Properties predicted by machine learning for possibly hypothetical materials (not first-principles results).

In3SeBr7 [P3m1] was studied in ML-r2SCAN+rVV10, where its estimated band gap equals 2.5 eV.

A Se vacancy in ordered Bi$_{2}$Se$_{1.5}$S$_{1.5}$ [Pmc2$_{1}$, orthorhombic] (growth conditions most conducive to defect formation) was studied in ML-r2SCAN+rVV10 with HSE06 band edges (remark: further charges may be stable), where its formation energy with Fermi level in mid gap equals 0.2 eV.

Within ML-DFT-r2SCAN, the ScSn$_{2}$/6H-SiC(0001) interface is found to have an interface energy of 1.3 J/m².

Within ML-DFT-r2SCAN, a (0001) slab of Fe$_{5}$AlSc$_{2}$Zr$_{7}$Si$_{4}$ [P6$_{3}$/mmc, hexagonal] is found to have a work function of 3.4 eV.

Within an ML model of a dielectric-dependent hybrid + SOC, the NaTa$_{0.25}$Sb$_{0.75}$O$_{3}$/LaAlO$_{3}$ heterojunction, strained to BiScO$_{3}$ (001) (remark: this method failed a lab check) is found to have an electron barrier from the first layer into the second of 2.0 eV.

A native O interstitial in PdCs$_{2}$O$_{2}$ [I4/mmm, tetragonal] was studied in ML-DFT-HSE06 (remark: further charges may be stable), where its transition level above valence band (+1/0) equals 0.2 eV.

Within ML-DFT-r2SCAN, a solid solution of tantalum in gold at a temperature of 550 K is found to have a free energy of segregation to grain boundaries of -0.2 eV.

Within an ML model of a learned potential, amorphous Si53Sr39Al8 oxide is found to have a density of 3.3 g/cm³.